Machine-learning estimates (not calculations)

crystalline MoNi on amorphous Al2O3 with 7 O/nm² between them by ML-r2SCAN (remark: a learned potential made the glass; this method failed a lab check) => WF_eff 5.32 eV
Hg3BiSb4Mo2Pb [C2/m], (102) surface by ML-r2SCAN+rVV10 => work function Φ 4.33 eV
InAlN (12.5% In)–In0.1875Al0.4375Ga0.375N heterointerface, coherently strained to (0001)-oriented AlN by ML-HSE06+SOC (remark: this method failed a lab check) => valence band offset of In0.125Al0.875N with respect to In0.1875Al0.4375Ga0.375N -0.47 eV
Ba3Au/a-Al2O3, with 4.5 interfacial O atoms per nm² by ML-r2SCAN (remark: a learned potential made the glass; this method failed a lab check) => WF_eff 3.21 eV
Co7O2(SbO6)(SbO4) [Imma], at 300 K by ML-r2SCAN+U => phonon thermal conductivity of the isotopically pure crystal 7.8 W/m·K
WSi2 (110) contact to 1L-Sb2Te3 by ML-r2SCAN+rVV10 => unrelaxed W_sep 1.38 J m-2
BePd3As16F48 [R3m] by ML-r2SCAN => predicted band gap Eg 1.41 eV
cesium thorate [Cmcm] by ML-r2SCAN+rVV10 => bulk modulus B0 42.4 GPa
ZrTe2 contact to 1L-α-In2Se3 (octahedral In down) by ML-r2SCAN+rVV10 => unrelaxed W_sep 0.28 J m-2
In0.125Ga0.875As0.1875P0.8125–CdSe heterointerface, coherently strained to (110)-oriented InP by ML-HSE06+SOC (remark: this method failed a lab check) => conduction band offset of CdSe with respect to In0.125Ga0.875As0.1875P0.8125 -0.26 eV
Si24PoAsSe49 [P2_1] by ML-r2SCAN+rVV10 (remark: without LO-TO splitting) => highest Γ-point phonon frequency 541 cm^-1
ZnTe (110) (F-43m)/Xe (100) (Fm-3m) heterojunction by ML-r2SCAN+rVV10 with HSE06 band edges => valence band offset of ZnTe with respect to Xe 2.74 eV